Estimates, from a fitted model

Columns: ML-estimated energy of formation [eV/atom]; ML-estimated shear modulus [GPa]
AlV₁₅Pb₃ | -0.06 66
SmRb4Te2Br12Cl3 | -1.38 6.4
AgSe₃O | -0.24 11
ZrBr₄ | -1.58 6.2
Ca2Yb | -0.06 9
V₀.₃₄₈Nb₀.₅₂₂B₂ [No. 191] | -0.72 230
Ce₂EuBiTe₆ | -1.31 22
Sc3Se4 | -1.92 40
La10HfInGa6 | -0.56 25
BiS₀.₁₃Se₀.₈₇I [No. 62] | -0.36 11
Rb₂Cd₂Cr₃Te₁₂ | -0.43 10
Zn2SiS4 | -0.97 28
TiAlSi2 | -0.46 90
NaAgSe | -0.68 18
Sr₃Zn₂ [No. 136] | -0.17 8
Br2O5 | 0.03 11
BrF₂₂K₃Lu₆O₂ | -3.70 32
Ce2P | -1.13 35
KAgTe | -0.70 14
CaTe2 | -1.22 22
Rb₂Mo₇O₂₂ | -2.01 27
TeBr₂ | -0.32 7.5
GaSbSe₄ | -0.41 13
FeWH2O5 | -1.64 28